Values estimated by a neural network for materials that may not exist (not calculations):

With ML-r2SCAN with HSE06's shift, we obtain for amorphous Hf0.79Al0.21O1.219N0.451 (remark: a learned potential made the glass; this method failed a lab check) a predicted optical band gap (Tauc) of 3.85 eV.

Calculations on amorphous 63HfO2-37GeO2 (mol%) with ML-r2SCAN with HSE06's shift (remark: a learned potential made the glass; this method failed a lab check) yield a predicted optical band gap (Tauc) of 5.20 eV.

With ML-r2SCAN with HSE06's shift, we obtain for amorphous 44.1ZrO2-26.7SiO2-26.7HfO2-2.6Y2O3 (mol%) (remark: a learned potential made the glass; this method failed a lab check) a predicted optical band gap (Tauc) of 5.41 eV.

With ML-r2SCAN with HSE06's shift, we obtain for amorphous Ge36Te56S8 (remark: a learned potential made the glass; this method failed a lab check) a predicted optical band gap (Tauc) of 0.51 eV.